Estimates, from a fitted model

For each compound: ML-estimated specific electrical resistance [μΩ cm]; ML-estimated thermal conductivity [W/(m K)]; ML-estimated formation enthalpy [eV/atom]
ZnOs 19.1 47.0 0.02
CaCr2As2 51 17.9 -0.60
Sb0.85Te0.15 69 9.8 -0.06
Ca3Ir4Pb13 96 8.5 -0.26
CNZr2 22.7 57 -1.57
NiBi2 44.8 17.7 -0.02
TiAl2SbRu2 162 4.25 -0.61
Ba3Co4Sn13 83 5.8 -0.36